# Properties predicted by machine learning for possibly hypothetical materials

Calculations on the (101) surface of MgZnGe2Sb4 (space group I-4) with ML-r²SCAN yield a surface energy γ of 0.56 J m⁻².
Calculations on W$_2$GaNb$_3$Ta$_4$C$_2$S$_{11}$ (space group P2$_1$/c) with ML-r²SCAN yield an estimated energy band gap of 0.00 eV.
With ML-r²SCAN, we obtain for NaGdRh$_4$S$_{16}$·4H$_2$O (space group P$\bar{4}$n2) a CBM effective mass of 2.03 m₀.
With ML-HSE, we obtain for La$_3$Ca$_3$AsS$_8$ (space group R$\bar{3}$m) an estimated energy band gap of 1.57 eV.
With ML-r²SCAN, we obtain for Zr$_{Hf}$ in hafnia (space group P2$_1$/c) (remark: further charges may be stable) a (-/0) thermodynamic transition level above the valence band edge of 5.42 eV.
With ML-r2SCAN with HSE06 band edges, we obtain for Sc on Tl's site in Tl4ScIn3S8 (space group Cc) (in the growth that favours it most) (remark: further charges may be stable) an energy of defect formation with the Fermi level at the gap centre of 1.48 eV.
Calculations on hexagonal YSi$_2$(10$\bar{1}$1)/trigonal CaZn$_2$As$_2$(0001) with ML-r2SCAN+rVV10 with HSE06 band edges (remark: this method failed a lab check) yield a φ$_{Bn}$ of 1.00 eV.
With ML-r²SCAN, we obtain for a film of largely disordered Mo$_3$Ca on a-HfO$_2$, with 2 O/nm² at the interface (remark: a learned potential made the glass) an unrelaxed W$_{sep}$ of 3.50 J m⁻².